Approximate values from a learned model for possibly hypothetical materials (not first-principles results)

ML-PBEsol run on Ti3NiZn2 (Cmcm), neutral Zn vacancy, Zn-rich finished: E_form = 1.91 eV
ML-r2SCAN+rVV10 run on Ga2CdTe2Se2 (No. 5), neutral Cd-site vacancy, Cd-rich finished: E_form = 2.58 eV
ML-r²SCAN run on BiSn4Co (No. 15), neutral Sn-site vacancy, Sn-rich finished: E_form = 0.43 eV
ML-r²SCAN run on CsSc3O5 (Amm2), neutral Sc vacancy, Sc-rich finished: E_form = 12.37 eV
ML-r2SCAN+rVV10 run on KLaGeS4 (P21), neutral S vacancy, S-rich finished: E_form = 1.78 eV
ML-r2SCAN+rVV10 run on YAsS (P4/nmm), neutral As vacancy, As-rich finished: E_form = 0.66 eV
ML-r²SCAN run on GdKO2 (No. 166), neutral K-site vacancy, K-rich finished: E_form = 3.94 eV
ML-r²SCAN run on RuHf6N (No. 2), neutral N-site vacancy, N-rich finished: E_form = 4.11 eV
ML-r²SCAN run on ordered Sc0.25Al0.75N (No. 221), neutral N-site vacancy, N-rich finished: E_form = 4.58 eV
ML-r²SCAN run on Mo6Ni3CN2 (P21), neutral N vacancy, N-rich finished: E_form = 1.66 eV
ML-r2SCAN+rVV10 run on SnMg3P2Se2 (No. 26), neutral P-site vacancy, P-rich finished: E_form = 2.46 eV
ML-r2SCAN+rVV10 run on Bi2In2Pu5 (P-3m1), neutral Pu vacancy, Pu-rich finished: E_form = 1.68 eV
ML-r²SCAN run on CdO (P63mc), neutral Cd vacancy, Cd-rich finished: E_form = 5.48 eV
ML-r²SCAN run on MoNb3 (No. 225), neutral Nb-site vacancy, Nb-rich finished: E_form = 2.86 eV
ML-r2SCAN+rVV10 run on K2LiAlBi2 (Ibam), neutral K vacancy, K-rich finished: E_form = 1.73 eV
ML-r²SCAN run on Ni4Te4GaAl7 (No. 123), neutral Te-site vacancy, Te-rich finished: E_form = 2.31 eV
ML-r²SCAN run on Nb3ScN4 (No. 221), neutral N-site vacancy, N-rich finished: E_form = 1.52 eV
ML-r²SCAN run on Al4Ag8La (No. 46), neutral Al-site vacancy, Al-rich finished: E_form = 1.22 eV
ML-r2SCAN+U run on FeBaF4 (No. 36), neutral F-site vacancy, F-rich finished: E_form = 5.91 eV
ML-r²SCAN run on Nb3SnO6 (No. 148), neutral O-site vacancy, O-rich finished: E_form = 5.20 eV
ML-r²SCAN run on IrFe2Mn (No. 38), neutral Mn-site vacancy, Mn-rich finished: E_form = 1.93 eV
ML-r²SCAN run on SiPtP (No. 129), neutral Si-site vacancy, Si-rich finished: E_form = 0.95 eV
ML-r²SCAN run on Ag2ZrAlSeTe3 (P1), neutral Ag vacancy, Ag-rich finished: E_form = -0.09 eV
ML-r2SCAN+rVV10 run on ordered CdTe0.75S0.25 (No. 173), neutral Cd-site vacancy, Cd-rich finished: E_form = 2.80 eV
ML-r2SCAN+rVV10 run on HfRa2S4 (No. 139), neutral S-site vacancy, S-rich finished: E_form = 3.08 eV
ML-r²SCAN run on ZrHf2YN5 (No. 63), neutral N-site vacancy, N-rich finished: E_form = 2.47 eV
ML-r²SCAN run on C6H5N2NaO6 (No. 5), neutral O-site vacancy, O-rich finished: E_form = 1.35 eV
ML-r²SCAN run on Gd2Ti2O7 (Fd-3m), neutral Gd vacancy, Gd-rich finished: E_form = 12.71 eV
ML-r²SCAN run on V4Li2O11 (No. 2), neutral O-site vacancy, O-rich finished: E_form = 1.75 eV
ML-r²SCAN run on Ni9Ge (No. 83), neutral Ge-site vacancy, Ge-rich finished: E_form = 2.53 eV
ML-r²SCAN run on phosphorus trifluoride (PF3) (No. 225), neutral F-site vacancy, F-rich finished: E_form = 4.34 eV
ML-r²SCAN run on Cu3Ta3Ge7 (No. 123), neutral Ge-site vacancy, Ge-rich finished: E_form = 0.38 eV